Estimates, from a fitted model

compound | ML-estimated fundamental band gap [electron volts]
N7 Nb3 Y2 = 1.3
Ba0.03Sr0.47TaO3 = 3.7
Gd1.8La0.2Pt2O7 = 2.0
SnSe0.03Te0.97 = 0.22
In4 S3 Te4 Zn1 = 1.7
C2 O12 P3 Rb1 = 7.8
Cl1 Re3 S4 = 1.8
Ba1 Cd1 Ge2 O10 Te2 = 3.9
Ba1 Mo2 O9 S1 = 3.2
orthorhombic Ta0.98Nb0.02VO5 (Pnma, #62) = 2.8
Ag1 Ba1 S3 Y1 = 2.6
cubic Cd1 O4 Yb2 (Fd-3m, #227) = 4.1
Ce1 O6 Si2 = 3.6
Zn0.9535Hg0.0465Te = 2.0
MgGeP2 = 2.1
Co1 In1 O2 = 1.6
B11 K5 Li6 O22 = 6.6
orthorhombic Li2Cd0.95Zn0.05SiS4 (Pmn2_1, #31) = 3.7
Zn2AlAgS4 (I-42m) = 3.2
MgTe0.2Ti1.8O5 = 3.2
Cs2TaCuSe4 = 2.4
BaHCl0.9Br0.1 = 4.5
GaSi0.1Te0.9 = 1.4
Al1 Ni1 S7 Y3 = 1.8